formula  space group  method  elastic stiffness C12 [GPa]
V$_3$Mn$_8$Ga  P3m1, no. 156  ML-r²SCAN  20
BaSc$_2$Si$_2$  P4/mbm, no. 127  ML-r²SCAN  40
CrTa$_3$Ge  Cmcm, no. 63  ML-r²SCAN  152
CaSrSi  P4/nmm, no. 129  ML-r²SCAN  18
ZrPtP  P$\bar{6}$m2, no. 187  ML-r²SCAN  176
Ca2O2GeSi  P4mm  ML-r²SCAN  54
BaBiF$_7$  P2$_1$/m, no. 11  ML-r²SCAN  30
RhVZnSn  I$\bar{4}$m2, no. 119  ML-r²SCAN  115